Neural-network predictions for real and hypothetical materials (not simulated directly)

Q: What does ML-r²SCAN+rVV10 with HSE06 band edges give for a W2B(001) contact to Ag2O(100) (remark: this method failed a lab check)?
A: The Schottky barrier height for electrons is -0.01 eV.

Q: What does ML-DFT (r2SCAN) give for the (110) surface of Sc2LaRh in Fm-3m?
A: The surface energy γ is 0.87 J m-2.

Q: What does ML-r²SCAN with HSE06's shift give for non-crystalline zirconium phosphorus oxide (Zr0.76P0.24O2.12) (remark: a learned potential made the glass; this method failed a lab check)?
A: The estimated Tauc optical gap is 5.27 eV.

Q: What does ML-r²SCAN with hybrid band edges give for a ML WSe2 channel with an a-Sc0.9Al0.1O1.5 dielectric (remark: a learned potential made the glass; this method failed a lab check)?
A: The electron injection barrier is 2.03 eV.

Task: estimate the ML-hybrid DFT (HSE06) result for I on the Se site (I_Se) in AgZnInSe3 in Cm (remark: further charges may be stable).
Answer: transition level ε(+/0) measured from the VBM 0.92 eV

Task: estimate the ML-DFT (r2SCAN) result for amorphous P oxynitride with 48% N (remark: a learned potential made the glass).
Answer: DC dielectric constant 6.41

Q: What does ML-r²SCAN with HSE06's shift give for amorphous Sb5S4Se91 (remark: a learned potential made the glass; this method failed a lab check)?
A: The estimated Tauc optical gap is 1.40 eV.

Task: estimate the ML-DFT (r2SCAN) result for Ca3IrO5 in Amm2.
Answer: ΔEf -2.42 eV per atom

Task: estimate the ML-r²SCAN+rVV10 with HSE06 band edges result for interstitial Zn in Zn3BeTe4 in P-43m (remark: further charges may be stable).
Answer: transition level ε(+/0) measured from the VBM 1.35 eV

Q: What does ML-DFT (r2SCAN) give for the (110) surface of Hf2Ni2Al in P4/mbm?
A: The work function φ is 4.22 eV.

Task: estimate the ML model of a dielectric-dependent hybrid with spin–orbit coupling result for the β-Ga1.75Al0.25O3–β-Al0.75In0.5Ga0.75O3 heterointerface, strained to β-Al1.25In0.5Ga0.25O3 (010) (remark: this method failed a lab check).
Answer: hole barrier from β-Al0.25Ga1.75O3 into β-Al0.75In0.5Ga0.75O3 0.01 eV

Q: What does an ML model of a dielectric-dependent hybrid with spin–orbit coupling give for the Pb0.5Ba0.5HfO3–LaY0.5Al0.5O3 heterointerface, strained to Ba0.5Pb0.5SnO3 (001) (remark: this method failed a lab check)?
A: The hole barrier from Ba0.5Pb0.5HfO3 into LaAl0.5Y0.5O3 is 0.35 eV.

Task: estimate the ML-r²SCAN with HSE06 band edges result for Ba on the In site (Ba_In) in ordered In0.5Al0.5P in P-4m2 (under the most favorable growth conditions for the defect) (remark: further charges may be stable).
Answer: defect formation energy with EF halfway between the VBM and CBM 2.90 eV

Q: What does ML-r²SCAN+rVV10 give for CsRb3Na2Ca6P6 in Pc?
A: The G is 16.3 GPa.

Task: estimate the ML-DFT (r2SCAN) result for CaZnPt6O14 in P312 (temperature: 300).
Answer: average lattice thermal conductivity κL at 300 K without isotope scattering (Boltzmann transport equation, r2SCAN) 24.1 W/(m·K)

Task: estimate the ML-hybrid DFT (HSE06) result for Li4InTaO6 in C2.
Answer: estimated band gap 5.62 eV

Task: estimate the ML model of a dielectric-dependent hybrid with spin–orbit coupling result for β-Al0.5Ga1.5O3/β-Al1.25In0.25Ga0.5O3 on β-Al1.5Ga0.5O3(−201) (remark: this method failed a lab check).
Answer: electron barrier from β-Al0.5Ga1.5O3 into β-Al1.25In0.25Ga0.5O3 0.37 eV

Q: What does ML-hybrid DFT (HSE06) give for Pr on Cd's site in MgCdTe2 in P-4m2 (remark: further charges may be stable; 4f levels left out)?
A: The transition level ε(0/−) measured from the VBM is 2.43 eV.

Q: What does ML-DFT (r2SCAN) give for Pb3(VO4)2 in C2/c?
A: The high-frequency dielectric constant is 4.83.

Task: estimate the ML-DFT (r2SCAN) result for the (0001) surface of MnCu7B21IrRh42 in P3m1.
Answer: surface energy γ 1.97 J m-2

Task: estimate the ML-r²SCAN+rVV10 result for ordered Zn0.5Mg0.5Te in R-3m.
Answer: electron band mass 0.260 m_e

Task: estimate the ML-DFT (r2SCAN) result for the (001) surface of Ti2Ta2C3 in C2/m.
Answer: work function φ 3.66 eV

Task: estimate the ML-DFT (r2SCAN) result for the (001) surface of Zr2Os in Pnma.
Answer: surface energy γ 1.85 J m-2

Task: estimate the ML-DFT (r2SCAN) result for TbCoO in P4/nmm.
Answer: ΔEf -2.00 eV per atom